Rough figures, taken from calculations and perturbed at random

baddeleyite-type HfO2, pair made of a Ba-on-Hf substitution and a Ti-on-Hf substitution; approximate hybrid DFT (HSE06); transition level below conduction band (-2/-3) 1.53 eV
α-Al2O3 (R-3c, #167), pair made of a C-on-O substitution and a F-on-O substitution; approximate hybrid DFT (HSE06); transition level above valence band (+2/+1) 2.97 eV
4H-SiC (P6_3mc, #186), pair made of a B-on-Si substitution and a Mg-on-Si substitution; approximate hybrid DFT (HSE06) (remark: B_Si–Mg_Si can rearrange into a lower defect); transition level below conduction band (+1/0) 2.62 eV